crystal, space group, theory, Young's modulus E [GPa]
Zr12Ge2TcTaO32, Fmm2, ML-DFT-r2SCAN, 195
GaAlB2As4, Pbam, ML-DFT-r2SCAN, 166
orthorhombic Fe2BeSiC, "Cmcm, No. 63", ML-r2SCAN+rVV10, 253
orthorhombic OsNb, "Pmma, No. 51", ML-DFT-r2SCAN, 267
trigonal Au3Pd12Sc10Y5, "P3m1, No. 156", ML-DFT-r2SCAN, 75
monoclinic MoCu2, "C2/m, No. 12", ML-DFT-r2SCAN, 196
trigonal NiIn3NbLa3Ge3, "P-3m1, No. 164", ML-DFT-r2SCAN, 100
tetragonal Zn3Cu4Y2Si, "P-4m2, No. 115", ML-DFT-r2SCAN, 74
SrAuO2, P2/c, ML-DFT-r2SCAN, 86
rhombohedral BiTh2P, "R-3m, No. 166", ML-DFT-r2SCAN, 114
tetragonal AlIr4Mg3, "P4/mmm, No. 123", ML-DFT-r2SCAN, 249
tetragonal NiCa3O, "P4/mmm, No. 123", ML-DFT-r2SCAN, 78
orthorhombic Bi2ReCuHo3O7, "Cmcm, No. 63", ML-DFT-r2SCAN, 115
cubic YAgRb2F6, "Fm-3m, No. 225", ML-DFT-r2SCAN, 35.0
orthorhombic Pt3In4Hf14N8, "Cmcm, No. 63", ML-r2SCAN+rVV10, 241
orthorhombic Zn11(CNa2)10(OH)F, "Imm2, No. 44", ML-r2SCAN+rVV10, 54